Rough figures, taken from calculations and perturbed at random

β-Ga2O3, N atom occupying an O site / approximate HSE06 / location of ε(+1/0) above the valence band edge: 1.48 eV
α-quartz GeO2 (P3121), F_O-V_O pair / approximate HSE06 / thermodynamic +1/-1 level above the valence band: 3.96 eV
zinc-blende InP, interstitial Ru atom [+1], unpaired electrons: 3 / approximate r2SCAN (remark: The search reached its limit of time before it had tried every likely hop, so a lower path is likelier than usual) / activation energy for migration (in all three dimensions): 0.41 eV
baddeleyite (ZrO2), C_O-Ta_Zr complex / approximate HSE06 (remark: at or just beyond a band edge in HSE06) / -1/-2 ionization level above the VBM: 4.94 eV
Hf0.5Zr0.5O2 in hafnia's polar orthorhombic form, with Hf and Zr in alternate (001) planes, Si_Hf substitution paired with an extra, interstitial O atom / approximate HSE06 / (+2/0) level measured from the valence band maximum: 1.2 eV
alpha-CaF2, nearest-neighbor pair of a F interstitial and interstitial F / approximate HSE06 / location of ε(-1/-2) above the valence band edge: 1.93 eV
α-Al2O3 (R-3c), Ca on Al's site next to a vacancy of Al / approximate HSE06 (remark: Ca_Al–v_Al(0) can rearrange into a lower defect; Ca_Al–v_Al can rearrange into a lower defect; v_Al can rearrange into a lower defect) / E_B (neutral): 1.67 eV
MgO (Fm-3m), complex of a boron atom occupying a magnesium site and sodium in place of one magnesium atom / approximate HSE06 / binding energy evaluated at the valence band's top: 0.89 eV
zinc-blende GaSb, complex of a vacant Ga site and an extra, interstitial H atom / approximate HSE06 / binding energy (positive if they attract) (v_Ga(-2) + H_i(+1) → v_Ga–H_i(-1)): 1.85 eV
wurtzite BeO (P63mc), fluorine atom occupying an oxygen site paired with a beryllium vacancy / approximate HSE06 / +2/+1 level relative to the VBM: 0.11 eV
Rh (Fm-3m), mobile interstitial H, fcc / approximate r2SCAN / migration energy (in all three dimensions): 0.36 eV
cubic BAs (F-43m), first-neighbour pair formed by Be on the B sublattice and Be occupying one B site / approximate HSE06 / -1/-2 charge-state transition energy above the VBM: 0.29 eV
wurtzite GaN (P63mc), Mg on Ga's site next to interstitial Li / approximate HSE06 / binding energy for E_F pinned at the valence band's top: 0.29 eV
bulk 2H-WS2, Br(i) carrying total charge -1 / approximate r2SCAN (remark: r2SCAN's barrier changed by -0.40 eV from the smaller supercell to the larger, so it may not be converged in the cell's size) / rate-limiting migration barrier (within the (0 0 1) plane): 1.61 eV
diamond, complex of Be replacing a C atom and a vacancy on the C site / approximate HSE06 (remark: Be_C–v_C(-3) may not be converged) / transition level above valence band (-2/-3): 4.87 eV
c-In2O3, Ge at a site normally held by In paired with the Ge-on-In substitution at nearest-neighbour distance / approximate HSE06 / binding energy for E_F pinned at mid-gap: -0.82 eV